# Learned estimates of DFT results for known or invented materials (not first-principles results)

NbP (001) [I4₁md]/CuAlS₂ (110) [I4̄2d] junction by ML-r2SCAN+rVV10 (remark: this method failed a lab check) => work per unit area to separate the interface into two free surfaces 2.37 J/m^2
GaIS (C2/m) by ML-r2SCAN and r2SCAN+rVV10 => high-frequency relative permittivity 4.71
orthorhombic ZrPb₂Se₄ (Pbam, No. 55), Pb and Zr on each other's sites, charge: 0 by ML-r2SCAN+rVV10 => close anti-site pair energy 0.99 eV
orthorhombic CeSbTe(101) surface (Pnma, No. 62) by ML-r2SCAN meta-GGA => surface energy γ 0.57 J/m^2
tetragonal MoLa₃N₂ (P4mm, No. 99), neutral nitrogen-site vacancy, under nitrogen-rich conditions by ML-r2SCAN meta-GGA => E_f 3.07 eV
MgI₂ (0001) [P3̄m1]/InP (110) [F4̄3m] interface by ML-r2SCAN+rVV10 with HSE06 band edges => valence band offset (MgI₂ relative to InP) -1.44 eV
In0.25Ga0.75As0.125Sb0.875/In0.9375Al0.0625As on GaSb(001) by ML-HSE06 with spin–orbit coupling (remark: this method failed a lab check) => conduction band offset (In₀.₉₃₇₅Al₀.₀₆₂₅As relative to In₀.₂₅Ga₀.₇₅As₀.₁₂₅Sb₀.₈₇₅) -0.57 eV
amorphous SiO₂/HfO₂ with a mixed-oxide dipole layer (75% B, 25% Ca) by ML-r2SCAN meta-GGA (remark: a learned potential made the glass; this method failed a lab check; the HfO2 is largely crystalline) => ΔVth -0.463 V
hexagonal Bi₃OSe₃(101̄0) surface (P6₃/m, No. 176) by ML-r2SCAN+rVV10 => surface energy γ 0.30 J/m^2
amorphous GaSbS (atomic ratio Ga:Sb:S = 16:8:76) by ML-r2SCAN+D3 (remark: a learned potential made the glass) => energy of formation -0.23 eV atom⁻¹
rhombohedral ZnBAsS (R3m, No. 160) by ML-HSE06 hybrid DFT => estimated bandgap energy 2.03 eV
monoclinic Al₂MgBa₂P₄ (C2/m, No. 12), silicon incorporated on the phosphorus sublattice, at the defect's most favorable μ limit by ML-r2SCAN with HSE06 band edges (remark: further charges may be stable) => defect formation energy E^f for a mid-gap Fermi level 1.16 eV